Estimates for ideal, clean interfaces

Hf(0001) on a Si-ended V₃Si(111) substrate
functional: ML-estimated r2SCAN+rVV10
remark: this method has passed no lab check, and failed one on pairs that react
reversible work per unit area to separate the interface into two free surfaces: 4.02 J/m2

P4/mmm K2PdCl4(001) on Fm-3m NaF(100)
functional: ML-estimated r2SCAN+rVV10
work per unit area to separate the interface into two free surfaces: 0.23 J/m2